Surrogate-model predictions

Q: What does ML-predicted hybrid DFT (HSE06) give for the Si–Mn complex (Si_{Al}–Mn_{i}) in wurtzite AlN?
A: The binding energy Eb (> 0 is attractive) for neutral pair from neutral constituents is 1.08 eV.

Q: What does ML-hybrid DFT (HSE06) give for the F–Sn complex (F_{O}–Sn_{Hf}) in polar orthorhombic HfO2 (Pca21)?
A: The binding energy Eb (> 0 is attractive) for Fermi level at the host's own trapped hole's level is 0.09 eV.

Q: What does estimated hybrid DFT (HSE06) give for Bi on Si's site next to Cl on C's site in 4H-SiC (P63mc)?
A: The binding energy Eb (> 0 is attractive) for Fermi level at the valence band maximum is -1.44 eV.

Task: estimate the surrogate hybrid DFT (HSE06) result for the As–Sc complex (As_{Si}–Sc_{Ge}) in zinc-blende Si0.5Ge0.5 (F-43m) (an ordered alloy).
Answer: binding energy Eb (> 0 is attractive) for As_{Si}^{+1} + Sc_{Ge}^{-1} → (As_{Si}–Sc_{Ge})^{0} 0.8 eV

Task: estimate the estimated hybrid DFT (HSE06) result for the P–K complex (P_{N}–K_{i}) in sinoite (Si2N2O).
Answer: binding energy Eb (> 0 is attractive) for Fermi level at the conduction band minimum 0.3 eV

Q: What does estimated hybrid DFT (HSE06) give for the Ba–P complex (Ba_{Si}–P_{O}) in α-quartz SiO2?
A: The binding energy Eb (> 0 is attractive) for Ba_{Si}^{-1} + P_{O}^{0} → (Ba_{Si}–P_{O})^{-1} is 4.09 eV.

Task: estimate the ML-hybrid DFT (HSE06) result for the Be–C complex (Be_{i}–C_{i}) in A-type La2O3.
Answer: binding energy Eb (> 0 is attractive) for Be_{i}^{+2} + C_{i}^{0} → (Be_{i}–C_{i})^{+2} 0.65 eV

Task: estimate the ML-predicted hybrid DFT (HSE06) result for the Cu–Nb complex (Cu_{Al}–Nb_{Al}) in α-Al2O3 (R-3c) (remark: shallow levels aren't counted).
Answer: (+2/+1) charge transition level above the VBM 0.7 eV

Task: estimate the surrogate hybrid DFT (HSE06) result for the vacancy–C complex (V_{O}–C_{i}) in B1 MgO.
Answer: binding energy Eb (> 0 is attractive) for Fermi level at the conduction band minimum 1.55 eV

Q: What does ML-hybrid DFT (HSE06) give for the Li–Sc complex (Li_{Si}–Sc_{Si}) in β-Si3N4?
A: The binding energy Eb (> 0 is attractive) for Li_{Si}^{+1} + Sc_{Si}^{0} → (Li_{Si}–Sc_{Si})^{+1} is 1.41 eV.

Task: estimate the ML-hybrid DFT (HSE06) result for Mg on Hf's site next to P on Hf's site in HfZrO4 (Pc) (an ordered alloy) (remark: shallow levels aren't counted).
Answer: (−1/−3) charge transition level below the CBM 1.04 eV

Q: What does surrogate hybrid DFT (HSE06) give for the Ge–vacancy complex (Ge_{Hf}–V_{Si}) in tetragonal HfSiO4 (I41/amd) (remark: shallow levels aren't counted)?
A: The (−1/−4) charge transition level above the VBM is 3.08 eV.

Q: What does ML-predicted hybrid DFT (HSE06) give for the Ag–Ti complex (Ag_{Mo}–Ti_{Mo}) in 2H-MoS2 (remark: shallow levels aren't counted)?
A: The (−1/−2) charge transition level above the VBM is 0.76 eV.

Task: estimate the ML-estimated hybrid DFT (HSE06) result for the N–Zr complex (N_{O}–Zr_{Ge}) in rutile GeO2 (P42/mnm).
Answer: binding energy Eb (> 0 is attractive) for neutral pair from neutral constituents -0.27 eV

Task: estimate the estimated hybrid DFT (HSE06) result for the Na–vacancy complex (Na_{Ga}–V_{Ga}) in zinc-blende GaAs.
Answer: binding energy Eb (> 0 is attractive) for Fermi level in the middle of the gap 0.18 eV

Q: What does ML-hybrid DFT (HSE06) give for the Se–vacancy complex (Se_{As}–V_{B}) in c-BAs?
A: The binding energy Eb (> 0 is attractive) for Se_{As}^{+1} + V_{B}^{-1} → (Se_{As}–V_{B})^{0} is 1.68 eV.

Task: estimate the estimated hybrid DFT (HSE06) result for Ba on Be's site next to Li on Be's site in wurtzite BeO (P63mc).
Answer: binding energy Eb (> 0 is attractive) for Ba_{Be}^{0} + Li_{Be}^{-1} → (Ba_{Be}–Li_{Be})^{-1} 0.21 eV

Task: estimate the ML-predicted DFT (r2SCAN) result for Cr hopping between interstitial positions in bulk 2H-WSe2 (P63/mmc) (+1 charge state).
Answer: migration barrier 0.75 eV

Q: What does ML-predicted DFT (r2SCAN) give for Ga hopping between interstitial positions in diamond-cubic C (Fd-3m) (neutral)?
A: The migration barrier is 2.76 eV.

Q: What does ML-predicted hybrid DFT (HSE06) give for a complex of a Nb substitutional on Ga and vanadium in an interstitial position in wurtzite GaN (P63mc)?
A: The binding energy Eb (> 0 is attractive) for Fermi level at the valence band maximum is -2.1 eV.

Q: What does surrogate hybrid DFT (HSE06) give for Be on Si's site next to Zn on Si's site in diamond cubic Si (Fd-3m)?
A: The binding energy Eb (> 0 is attractive) for Be_{Si}^{-2} + Zn_{Si}^{0} → (Be_{Si}–Zn_{Si})^{-2} is 0.72 eV.

Task: estimate the surrogate hybrid DFT (HSE06) result for Pt hopping between interstitial positions in orthorhombic YF3 (Pnma) (neutral).
Answer: migration barrier 1.15 eV

Task: estimate the estimated hybrid DFT (HSE06) result for the Ta–vacancy complex (Ta_{Zn}–V_{O}) in wurtzite ZnO (remark: shallow levels aren't counted).
Answer: (+3/+2) charge transition level above the VBM 1.66 eV

Q: What does surrogate hybrid DFT (HSE06) give for the C–F complex (C_{P}–F_{i}) in zinc-blende GaP?
A: The binding energy Eb (> 0 is attractive) for neutral pair from neutral constituents is 1.67 eV.